# A fitted model's guesses for known or invented materials (not first-principles results)

Calculations on the (111) face of MnF2 (manganese(II) fluoride) in #18 (from the bulk band edges) with ML-DFT-HSE06 yield an ionization energy of 7.3 eV.
With ML-DFT-HSE06, we obtain for the (112) face of C26H32N2O2 in #1 (from the bulk band edges) an ionization energy of 5.9 eV.
With ML-DFT-r2SCAN, we obtain for the (10-1) face of BiRuS in #14 (from the bulk band edges) an ionization energy of 4.6 eV.
With ML-DFT-HSE06, we obtain for the (100) face of SnMgLi2S4 in #7 (from the bulk band edges) an ionization energy of 7.3 eV.
Calculations on the (111) face of Zn2Sr2Se3 in #12 (from the bulk band edges) with ML-DFT-r2SCAN yield an ionization energy of 3.6 eV.
With ML-r²SCAN+rVV10, we obtain for the (010) surface of Hg2WO5 in P21/c (from the bulk band edges) an ionization energy of 7.2 eV.
Calculations on the (01-15) surface of SrCdHf7O16 in R3 (from the bulk band edges) with ML-DFT-r2SCAN yield an ionization energy of 6.8 eV.
Calculations on the (010) face of PtBa4Si2O10 in #64 (from the bulk band edges) with ML-DFT-r2SCAN yield an ionization energy of 3.2 eV.
With ML-r²SCAN+U, we obtain for the (0001) face of SrNi3V2O10H2 in #166 (from the bulk band edges) an ionization energy of 5.2 eV.
Calculations on the (110) face of MoBe4O7 in #216 (from the bulk band edges) with ML-DFT-r2SCAN yield an ionization energy of 7.9 eV.
Calculations on the (0001) surface of TlDySe2 in R-3m (from the bulk band edges) with ML-r²SCAN+rVV10 (remark: 4f levels left out) yield an ionization energy of 3.7 eV.
Calculations on the (010) face of DyFeO3 (dysprosium orthoferrite) in #36 (from the bulk band edges) with ML-r²SCAN+U (remark: 4f levels left out) yield an ionization energy of 7.0 eV.
With ML-DFT-HSE06, we obtain for the (100) face of SnYCuSeS2 in #63 (from the bulk band edges) an ionization energy of 5.3 eV.
With ML-r²SCAN+U, we obtain for the (13-3) face of CoWO7Se in #8 (from the bulk band edges) an ionization energy of 7.7 eV.
Calculations on the (111) face of MoTaO4 in #65 (from the bulk band edges) with ML-DFT-HSE06 yield an ionization energy of 5.2 eV.
With ML-DFT-HSE06, we obtain for the (001) face of LiYSrSe2S in #63 (from the bulk band edges) an ionization energy of 5.4 eV.
Calculations on the (100) surface of Rb2HgSe2 in C2/m (from the bulk band edges) with ML-DFT-HSE06 yield an ionization energy of 4.5 eV.
With ML-DFT-HSE06, we obtain for the (001) surface of Sn(TeO3)2 in P21/c (from the bulk band edges) an ionization energy of 7.5 eV.
Calculations on the (110) face of RuMg2O2F4 in #12 (from the bulk band edges) with ML-r²SCAN+rVV10 yield an ionization energy of 6.0 eV.
With ML-r²SCAN+rVV10, we obtain for the (13-1) face of Sr2PH in #14 (from the bulk band edges) an ionization energy of 3.5 eV.
With ML-DFT-HSE06, we obtain for the (10-2) surface of Rb2AgSc(BO3)2 in P21/c (from the bulk band edges) an ionization energy of 5.4 eV.
With ML-DFT-r2SCAN, we obtain for the (11-20) face of Pd2SrGeS4 in #154 (from the bulk band edges) an ionization energy of 5.0 eV.
With ML-DFT-r2SCAN, we obtain for the (110) surface of Cu2HgBeO5 in P21/m (from the bulk band edges) an ionization energy of 6.5 eV.
With ML-DFT-HSE06, we obtain for the (210) surface of Ni2V2O7 in Fdd2 (from the bulk band edges) an ionization energy of 8.7 eV.